Output of a DFT surrogate

Calculations on CaMg14NiO16 (Pmmm) with ML-r²SCAN+U+rVV10 and HSE06 yield a static dielectric constant of 10.5.

Calculations on the (001) surface of Ba7Th7In3Bi14C2 (C2/c) with ML-RPBE yield a RPBE-calculated hydrogen adsorption energy ΔE_H* of -0.06 eV.

Calculations on β-In0.25Ga1.75O3/β-Al1.25In0.5Ga0.25O3 on β-AlGaO3(−201) with an ML model of a dielectric-dependent hybrid with spin–orbit coupling (remark: this method failed a lab check) yield a band offset VBM(β-In0.25Ga1.75O3) − VBM(β-Al1.25In0.5Ga0.25O3) of 0.04 eV.

With ML-r²SCAN+rVV10 with HSE06 band edges, we obtain for a BaF2 (110) (Fm-3m)/AcOCl (001) (P4/nmm) junction a band offset VBM(BaF2) − VBM(AcOCl) of -1.56 eV.

With an ML model of a learned potential, we obtain for a-Al0.42Y0.39Si0.19O1.595 a density of 3.80 g/cm³.

With ML-r²SCAN with HSE06's shift, we obtain for amorphous Zr39Al34Ca27 oxide (remark: a learned potential made the glass; this method failed a lab check) a predicted Tauc optical gap of 5.45 eV.

With an ML model of a dielectric-dependent hybrid with spin–orbit coupling, we obtain for β-AlGaO3/β-Al0.5In0.25Ga1.25O3 on β-Al0.5Ga1.5O3(010) (remark: this method failed a lab check) a band offset CBM(β-Al0.5In0.25Ga1.25O3) − CBM(β-AlGaO3) of -0.92 eV.

Calculations on Y12RhSn3 (Pmmm, no. 47) with ML-r2SCAN meta-GGA yield a predicted VBM–CBM gap of 0.00 eV.

Calculations on the (10-11) surface of Ca2MnF6 (P-31m) with ML-r²SCAN+U yield a VBM depth below vacuum of 6.24 eV.

Calculations on Ca4BiO(BO3)3 (Cm, no. 8) with ML-r2SCAN meta-GGA yield a modulus of rigidity of 38.0 GPa.

Calculations on a neutral O vacancy in Mn2(PO4)F (C2/c) (O-rich) with ML-r2SCAN meta-GGA yield a defect formation energy of 4.77 eV.

With ML-r²SCAN+rVV10, we obtain for a-Ga0.28Ge0.27Te0.45 (remark: a learned potential made the glass) a density of 5.37 g/cm³.

With ML-r²SCAN with HSE06's shift, we obtain for amorphous La62Fe22Ti16 oxide (remark: a learned potential made the glass; this method failed a lab check) a predicted Tauc optical gap of 4.42 eV.

Calculations on the point defect O(F) in magnesium difluoride (MgF2) (Pbcn, no. 60) with ML-HSE06 hybrid DFT (remark: further charges may be stable) yield a charge-state transition level (0/+1) referenced to the VBM of 1.68 eV.

Calculations on the point defect Al(Si) in NaLi3Si6 (Pnma, no. 62) (in the growth that favours it most) with ML-r²SCAN with HSE06 band edges (remark: further charges may be stable) yield a formation energy (EF = Eg/2) of 0.38 eV.

With ML-r²SCAN with HSE06's shift, we obtain for amorphous B52Ta30C18 oxide (remark: a learned potential made the glass; this method failed a lab check) a predicted Tauc optical gap of 5.03 eV.

With ML-r2SCAN meta-GGA, we obtain for GaOs2O6 (P321, no. 150) a bulk modulus of 263 GPa.

Calculations on a CdAs2O6 (10-10) (P-31m)/Mg2HfO4 (101) (Imma) [spinel (111)] junction with ML-r²SCAN+rVV10 with HSE06 band edges yield a band offset VBM(CdAs2O6) − VBM(Mg2HfO4) of -1.88 eV.

With ML-r²SCAN with HSE06 band edges, we obtain for Ni2In3 on Ge(001) (remark: this method failed a lab check) an Ec − EF at the interface of 0.61 eV.

Calculations on a-Zr0.9Si0.1O1.71N0.19 on top of single-layer MoS2 with ML-r²SCAN with hybrid band edges (remark: a learned potential made the glass; this method failed a lab check) yield a CBO (barrier for electrons) of 1.77 eV.

Calculations on the SrHf0.25Ge0.75O3/AgNb0.75Sb0.25O3 interface, coherently strained to (001)-oriented LSAT with an ML model of a dielectric-dependent hybrid with spin–orbit coupling (remark: this method failed a lab check) yield a band offset VBM(SrHf0.25Ge0.75O3) − VBM(AgNb0.75Sb0.25O3) of -0.85 eV.

Calculations on a dilute Sn solute in Hg (P63/mmc) with ML-r2SCAN meta-GGA yield an impurity solution energy relative to its pure element of 0.28 eV.

With ML-r2SCAN meta-GGA, we obtain for the (001) surface of Gd2Zn2O5 (P2/m) a r2SCAN-calculated adsorption energy E_ads for H2O of -0.82 eV.

Calculations on the point defect v(O) in Ba4Zr3TiO12 (P1, no. 1) (in the growth that favours it most) with ML-r²SCAN with HSE06 band edges (remark: further charges may be stable) yield a formation energy (EF = Eg/2) of -2.30 eV.